compound	space group	system	theory	remark	result
Ge13As12Te40Se35 glass (at.%)	-	-	ML-r2SCAN+D3	a learned potential made the glass	ΔE_f 0.00 eV per atom
YRh2 on InGaP2(001)	-	-	ML-r2SCAN with HSE06 band edges	this method failed a lab check	electron Schottky barrier 0.57 eV
Sc2Ta3Mo2Co4	P-4m2	-	ML-r²SCAN	-	shear modulus 77 GPa
β-AlIn0.25Ga0.75O3/β-Al1.5In0.25Ga0.25O3 heterostructure, (010) orientation, at the in-plane lattice constant of β-Ga2O3	-	-	an ML model of a dielectric-dependent hybrid+SOC	this method failed a lab check	VBM of β-AlIn0.25Ga0.75O3 relative to β-Al1.5In0.25Ga0.25O3 0.11 eV
IrTaO5	P2/m	-	ML-r²SCAN	-	shear modulus 94 GPa
Sr2Ga2O5	Ima2	-	ML-r2SCAN+U	-	effective mass (holes) 1.16 m_0
Ge14P23Se63 glass (at.%)	-	-	an ML model of a learned potential	-	density (d) 3.80 g/cc
(140)-oriented orthorhombic SZO surface	Pnma	-	ML-r2SCAN+rVV10	-	γ_surf 1.54 J m-2
KTiVPdO6	P-1	-	ML-r2SCAN+U	-	formation enthalpy -2.26 eV per atom
Si0.67Ba0.33O0.25N0.95 glass	-	-	ML-r2SCAN+rVV10	a learned potential made the glass	Young's modulus 98 GPa
Co2AgAl	Fm-3m	neutral V_{Co} center, cobalt-rich environment	ML-r²SCAN	-	E_form 0.34 eV
RbBiTe2	R-3m	-	ML-r²SCAN	-	average LTC at 300 K excluding isotope scattering, from r2SCAN Boltzmann transport calculations 1.12 W/(m K)
Ga3AlP4	P-43m	N_{P} center	ML-r2SCAN with HSE06 band edges	further charges may be stable	(0/-) acceptor level above the valence band 2.21 eV
(MgO)0.55(SiO2)0.45 glass	-	-	ML-r2SCAN+rVV10	a learned potential made the glass	mass per unit volume 2.80 g/cc
Al0.0625Ga0.9375As0.5P0.0625Sb0.4375/Hg0.0625Mg0.9375S0.6875Te0.3125 on Ge(110)	-	-	ML-HSE06+SOC	this method failed a lab check	VBM of Al0.0625Ga0.9375As0.5P0.0625Sb0.4375 relative to Hg0.0625Mg0.9375S0.6875Te0.3125 1.47 eV
AcHfGePt2	R3m	-	ML-r²SCAN	-	bulk modulus B 122 GPa